amorphous Al47H53 (ρ = 1.778 g/cm³) was studied in ML-r2SCAN+rVV10 (remark: a learned potential made the glass), where its formation energy equals -0.1 eV/atom.
Within ML-r2SCAN+rVV10, amorphous Ga32Te14Y54 (remark: a learned potential made the glass) is found to have a formation energy of -0.7 eV/atom.
Within ML-r2SCAN+rVV10, amorphous SiAlBOxNy (Si:Al:B = 71:15:14, O:N = 80:20) (remark: a learned potential made the glass) is found to have a formation energy of -2.5 eV/atom.
amorphous As24Ge7S69 was studied in ML-r2SCAN+rVV10 (remark: a learned potential made the glass), where its formation energy equals -0.1 eV/atom.
amorphous Al20Si10Ta12W58 was studied in ML-DFT-r2SCAN (remark: a learned potential made the glass), where its formation energy equals 0.1 eV/atom.
amorphous Ge9S46Te45 was studied in ML-r2SCAN+rVV10 (remark: a learned potential made the glass), where its formation energy equals 0.0 eV/atom.
Within ML-DFT-r2SCAN, amorphous Ni73Si9Zr18 (remark: a learned potential made the glass) is found to have a formation energy of -0.3 eV/atom.
amorphous B0.49Si0.25Zn0.22P0.04O1.555 was studied in ML-r2SCAN+rVV10 (remark: a learned potential made the glass), where its formation energy equals -2.5 eV/atom.
amorphous Se55Si38Te7 was studied in ML-r2SCAN+rVV10 (remark: a learned potential made the glass), where its formation energy equals -0.3 eV/atom.
Within ML-r2SCAN+rVV10, amorphous Ge25Se7Te68 (remark: a learned potential made the glass) is found to have a formation energy of 0.0 eV/atom.
Within ML-r2SCAN+rVV10, amorphous B7Sb15Se78 (remark: a learned potential made the glass) is found to have a formation energy of -0.1 eV/atom.
Within ML-r2SCAN+rVV10, amorphous As30Ga7Ge28Se35 (remark: a learned potential made the glass) is found to have a formation energy of -0.1 eV/atom.
amorphous Ge2S9Se70Si19 was studied in ML-r2SCAN+rVV10 (remark: a learned potential made the glass), where its formation energy equals -0.2 eV/atom.
amorphous Hf81Al12Ti7 oxide was studied in ML-r2SCAN+rVV10 (remark: a learned potential made the glass), where its formation energy equals -3.6 eV/atom.
Within ML-r2SCAN+rVV10, amorphous Ta0.66Ti0.28Sr0.06O2.27 (remark: a learned potential made the glass) is found to have a formation energy of -3.1 eV/atom.
amorphous Hf70Mg6P24 was studied in ML-DFT-r2SCAN (remark: a learned potential made the glass), where its formation energy equals -0.6 eV/atom.
Within ML-r2SCAN+rVV10, amorphous Si0.86Ba0.08Ti0.04B0.02O1.91 (remark: a learned potential made the glass) is found to have a formation energy of -3.0 eV/atom.
Within ML-DFT-r2SCAN, amorphous Ni52P13Zn35 (remark: a learned potential made the glass) is found to have a formation energy of -0.2 eV/atom.
Within ML-DFT-r2SCAN, amorphous B13Co46Ni36Ta5 (remark: a learned potential made the glass) is found to have a formation energy of 0.0 eV/atom.
amorphous Zn0.53Mg0.38W0.09O1.18 was studied in ML-r2SCAN+rVV10 (remark: a learned potential made the glass), where its formation energy equals -2.1 eV/atom.
amorphous Si87Ca13 oxynitride with 46% N was studied in ML-r2SCAN+rVV10 (remark: a learned potential made the glass), where its formation energy equals -2.1 eV/atom.
Within ML-r2SCAN+rVV10, amorphous La0.44Al0.44Hf0.12O1.56 (remark: a learned potential made the glass) is found to have a formation energy of -3.5 eV/atom.
Within ML-r2SCAN+rVV10, amorphous Ga0.68Sn0.32O1.66 (remark: a learned potential made the glass) is found to have a formation energy of -1.9 eV/atom.
amorphous Ta0.6Si0.24Al0.16O2.22 was studied in ML-r2SCAN+rVV10 (remark: a learned potential made the glass), where its formation energy equals -3.0 eV/atom.